Estimated by a model fitted to DFT

- rhombohedral lithium tantalate, S hopping between interstitial positions, charge state +2: ML-r2SCAN meta-GGA migration barrier 1.17 eV
- hexagonal boron nitride, Ca–C defect pair (Ca_{B}–C_{B}): estimated HSE06 hybrid DFT (remark: shallow levels aren't counted) transition level above valence band (+2/+1) 0.23 eV
- monoclinic hafnia (P2₁/c), Sn–C defect pair (Sn_{Hf}–C_{Hf}): surrogate HSE06 hybrid DFT binding energy (positive if they attract) (C_Hf(-4) + Sn_Hf(-2) → C_Hf–Sn_Hf(-6)) -0.37 eV
- InGaZnO4 (P2/m), Al on In's site next to a vacancy of Zn, an ordered alloy: ML-predicted HSE06 hybrid DFT binding energy (positive if they attract) (Fermi level at the valence band's top) 0.1 eV
- zinc-blende CdTe (F-43m), As on Te's site next to S on Te's site: estimated HSE06 hybrid DFT binding energy (positive if they attract) (between neutral defects) -0.09 eV
- cubic indium phosphide (F4̄3m), K–Si defect pair (Kᵢ–Si_{In}): surrogate HSE06 hybrid DFT binding energy (positive if they attract) (Fermi level at the valence band's top) -0.33 eV
- 4H-silicon carbide, Mg hopping between interstitial positions, charge state 0: ML-estimated HSE06 hybrid DFT migration barrier 2.32 eV
- C (carbon) (Fd3̄m), Li–Na defect pair (Liᵢ–Na_{C}): estimated HSE06 hybrid DFT binding energy (positive if they attract) (Na_C(0) + Li_i(+1) → Na_C–Li_i(+1)) 3.08 eV
- HfZrO₄ (HZO) (Pc), S–Mn defect pair (S_{O}–Mn_{Zr}), ordered alloy structure: ML-HSE06 hybrid DFT (remark: shallow levels aren't counted) transition level below conduction band (-2/-3) 1.02 eV
- alpha-aluminum oxide (R3̄c), Li–C defect pair (Li_{Al}–C_{O}): estimated HSE06 hybrid DFT binding energy (positive if they attract) (C_O(-1) + Li_Al(-2) → C_O–Li_Al(-3)) -1.32 eV
- α-quartz SiO2 (P3221), Li on Si's site next to interstitial H: ML-predicted HSE06 hybrid DFT (remark: shallow levels aren't counted) transition level above valence band (-1/-2) 3.72 eV
- cuprite (copper(I) oxide), Cu–Ti defect pair (Cuᵢ–Ti_{Cu}): ML-HSE06 hybrid DFT (remark: shallow levels aren't counted) transition level above valence band (+2/+1) 0.84 eV
- zincblende gallium arsenide, Zr–Ta defect pair (Zr_{Ga}–Ta_{Ga}): ML-HSE06 hybrid DFT binding energy (positive if they attract) (Ta_Ga(+2) + Zr_Ga(+1) → Ta_Ga–Zr_Ga(+3)) -0.52 eV
- rutile tin dioxide, Cu–Te defect pair (Cuᵢ–Te_{O}): estimated HSE06 hybrid DFT binding energy (positive if they attract) (Te_O(+4) + Cu_i(+2) → Te_O–Cu_i(+6)) -1.82 eV
- wurtzite aluminum nitride, Ti–Sr defect pair (Ti_{Al}–Sr_{Al}): surrogate HSE06 hybrid DFT binding energy (positive if they attract) (between neutral defects) 3.21 eV
- β-gallium(III) oxide, Vac_{O}-mediated C_{O} diffusion, charge state -2: surrogate r2SCAN meta-GGA migration barrier 3.57 eV
- silicon-I, Au–Al defect pair (Au_{Si}–Al_{Si}): ML-estimated HSE06 hybrid DFT binding energy (positive if they attract) (Al_Si(-1) + Au_Si(+1) → Al_Si–Au_Si(0)) 1.14 eV
- α-quartz germania, H hopping between interstitial positions, charge state -1: surrogate r2SCAN meta-GGA migration barrier 0.63 eV
- wurtzite gallium nitride (P6₃mc), Li–Sr defect pair (Liᵢ–Sr_{Ga}): ML-HSE06 hybrid DFT binding energy (positive if they attract) (Sr_Ga(0) + Li_i(+1) → Sr_Ga–Li_i(+1)) 0.36 eV
- bixbyite scandia, vacancy–P defect pair (Vac_{Sc}–P_{O}): surrogate HSE06 hybrid DFT binding energy (positive if they attract) (Fermi level at the conduction band's bottom) -0.12 eV
- beta-silicon nitride (P6₃/m), Si–Li defect pair (Si_{N}–Li_{Si}): ML-predicted HSE06 hybrid DFT (remark: shallow levels aren't counted) transition level below conduction band (+2/+1) 4 eV
- monoclinic zirconium dioxide (P2₁/c), C–Si defect pair (Cᵢ–Si_{Zr}): surrogate HSE06 hybrid DFT binding energy (positive if they attract) (Si_Zr(0) + C_i(+2) → Si_Zr–C_i(+2)) 2.58 eV
- rocksalt magnesium oxide, Li–B defect pair (Liᵢ–B_{Mg}): ML-predicted HSE06 hybrid DFT binding energy (positive if they attract) (between neutral defects) 1.94 eV
- BAs (F-43m), Re migration by the interstitial mechanism, zinc-blende, charge +1: ML-estimated HSE06 hybrid DFT migration barrier 2.47 eV